# Properties predicted by machine learning for real and hypothetical materials

1. hafnium magnesium silicide HfMg2Si in #119: ML-r2SCAN bulk modulus B 80 GPa
2. ZnSe/InGaP (In content 68.75%) heterojunction, strained to Ge (110): ML-HSE06 + spin-orbit coupling (remark: this method failed a lab check) conduction band offset E_c(In0.6875Ga0.3125P) − E_c(ZnSe) -0.1 eV
3. beta-TeO3, Sb substitutional on Te: ML-HSE06 (remark: further charges may be stable) acceptor level (0/−1) above E_v 0.8 eV
4. Cu3SnBr2F6 in #12: ML-HSE06 predicted bandgap 0.0 eV
5. ZrCu11Ag2Sb2 in R-3m, (0001) surface: an ML model of the study of adsorption in HSE06+D4 (starting from r2SCAN+rVV10's structures) ΔE_O* (HSE06+D4) 1.4 eV
6. potassium protactinium niobium sulfide K2PaNbS6 in #225: ML-HSEsol predicted bandgap 0.9 eV
7. In0.5Al0.1875Ga0.3125As/AlGaAs (Al content 68.75%) heterojunction, strained to InP (001): ML-HSE06 + spin-orbit coupling (remark: this method failed a lab check) conduction band offset E_c(Al0.6875Ga0.3125As) − E_c(In0.5Al0.1875Ga0.3125As) 0.5 eV
8. Ag/β-Ga2O3(001) stack: ML-r2SCAN interface energy 1.8 J/m^2
9. Sn-Mn-Ga compound Sn8MnGa2 in #71: ML-r2SCAN predicted bandgap 0.0 eV
10. CdGa2GeAs4 in #121, As monovacancy: ML-r2SCAN+rVV10 with HSE06 band edges (remark: further charges may be stable) donor level (+1/0) above E_v 0.4 eV
11. zinc gallium oxide ZnGa2O4 in #62: ML-r2SCAN, quasi-harmonic to first order mean linear thermal expansion coefficient at 300 K from r2SCAN 8 ppm/°C
12. BaPdTeO6 in P312, N on O's site: ML-DD-RSH-CAM (remark: further charges may be stable) acceptor level (0/−1) above E_v 3.6 eV
13. Im-3m Nb(110) covered by I4/mmm Gd2BiO2(001): ML-r2SCAN+rVV10 (remark: this method failed a lab check) interfacial work of separation 2.9 J/m^2
14. Pb2MoO4(SO4) in #82: ML-G0W0 with spin-orbit coupling predicted bandgap 4.5 eV
15. K2Ba2Pr3Pd3O18 in #197, (110) face: ML-r2SCAN γ_surf 0.7 J/m^2
16. amorphous Sb51Se45Te4: ML-r2SCAN with HSE06's shift (remark: a learned potential made the glass; this method failed a lab check) predicted Tauc optical gap 0.8 eV
17. In0.125Al0.625Ga0.25As0.3125Sb0.6875/ZnSeTe (Te content 6.25%) heterojunction, strained to In0.375Al0.625As (001): ML-HSE06 + spin-orbit coupling (remark: this method failed a lab check) valence band offset E_v(In0.125Al0.625Ga0.25As0.3125Sb0.6875) − E_v(ZnSe0.9375Te0.0625) 1.2 eV
18. Eu-Ga-Bi compound Eu5Ga2Bi in #140: ML-r2SCAN+rVV10 elastic shear modulus 20 GPa
19. a-Hf0.33N0.67 (density 2.788 g/cm³): ML-r2SCAN+rVV10 (remark: a learned potential made the glass) modulus of elasticity 243 GPa
20. Ta(110) in contact with Pt-ended delafossite-structured PtCoO2(0001): ML-r2SCAN+rVV10 (remark: this method failed a lab check) interfacial work of separation 6.6 J/m^2
21. sodium palladium telluride NaPd2Te3 in #160: ML-r2SCAN predicted bandgap 0.0 eV
22. Mo in Im-3m, dilute Sn solute: ML-r2SCAN solution energy referenced to the solute's elemental chemical potential 0.6 eV
23. KNa7Mg4F16 in P1: ML-r2SCAN+U electron effective mass 0.6 m_e
24. actinium chloride AcCl3 in #176, Li interstitial: ML-DD-RSH-CAM (remark: further charges may be stable) donor level (+1/0) above E_v 7.1 eV